Approximate values from a learned model (not first-principles results)

Compound	Symmetry	System	Theory	Result
PdIn/Ge(111) stack	-	-	ML-r2SCAN	interface energy 0.60 J/m²
(10-13)-oriented CaMg2FeH8 surface	#164	from the bulk band edges	ML-HSE06	ionization energy 5.60 eV